Task: estimate the ML-r2SCAN result for SrTeO4 (No. 84) (temperature: 300).
Answer: isotopically pure average lattice thermal conductivity at room temperature (r2SCAN, BTE) 2.93 W m-1 K-1

Task: estimate the ML-r2SCAN result for CeCuMgS3 (No. 11) (temp. 300 K).
Answer: isotopically pure lattice thermal conductivity 2.22 W m-1 K-1

Task: estimate the ML-r2SCAN+rVV10 result for KDyZnSe3 (No. 154) (temp. 300 K).
Answer: isotopically pure lattice thermal conductivity 1.30 W m-1 K-1

Task: estimate the ML-r2SCAN+D4 result for KMn4GaSe2 (No. 123) (temperature: 300).
Answer: isotopically pure average lattice thermal conductivity at room temperature (r2SCAN, BTE) 2.34 W m-1 K-1

Task: estimate the ML-r2SCAN+rVV10 result for Rb2EuY2SiCl6 (No. 139) (temp. 300 K).
Answer: isotopically pure lattice thermal conductivity 0.93 W m-1 K-1

Q: What does ML-r2SCAN+U give for Ba2UMn2O7 (No. 166) (temp. 300 K)?
A: The isotopically pure lattice thermal conductivity is 2.25 W m-1 K-1.

Task: estimate the ML-r2SCAN+U result for Cs2CuO2 (No. 71) (temp. 300 K).
Answer: isotopically pure lattice thermal conductivity 1.93 W m-1 K-1

Task: estimate the ML-r2SCAN+U result for K2InMoF6 (Aem2) (at 300 K).
Answer: isotopically pure lattice thermal conductivity 0.61 W m-1 K-1